Predictions of a model fitted to DFT for known or invented materials (not first-principles results):

- Ta14RhN18 (tantalum rhodium nitride) [C2/m, monoclinic]: ML-r²SCAN estimated Eg 0.00 eV
- MoB(110) (α-MoB type) with a TiAl(101) overlayer: ML-r²SCAN+rVV10 (remark: this method failed a lab check) reversible work per unit area to separate the interface into two free surfaces 3.98 J/m2
- Ra2La6TiSn3O18 [Fm-3m]: ML-r²SCAN static dielectric constant 31.6
- BaYb2O4 (barium ytterbium oxide) [Pnma, orthorhombic]: ML-r²SCAN+rVV10, averaged at 300 K average effective mass of holes 3.7 m0
- intermetallic La2FeCo2 [Immm, orthorhombic]: ML-r²SCAN plasma energy 2.55 eV
- ScTm3C4 (scandium thulium carbide) [Pm-3m, cubic]: ML-r²SCAN (remark: 4f levels left out) estimated Eg 0.00 eV
- melt-quenched amorphous Si0.78Al0.22O0.811N0.719: ML-r²SCAN with HSE06's shift (remark: a learned potential made the glass; this method failed a lab check) estimated optical band gap Eg from the Tauc plot 5.26 eV
- intermetallic Rh4Ir5 [Immm, orthorhombic], (001) surface: ML-r²SCAN specific surface energy 2.83 J/m2
- Cs3DySc2Te6 [Cccm]: ML-r²SCAN+rVV10 (remark: without LO-TO splitting) highest-frequency Γ mode without LO–TO splitting 226 1/cm
- cadmium(II) selenide [F-43m, cubic]: ML-r²SCAN, without spin-orbit coupling, over all directions average electron effective mass 0.098 m0
- intermetallic ScPtCuAu [I-4m2, tetragonal]: ML-r²SCAN plasma energy 5.16 eV
- Y5AuAlBi3 [Imm2]: ML-r²SCAN+rVV10 bulk modulus B0 66 GPa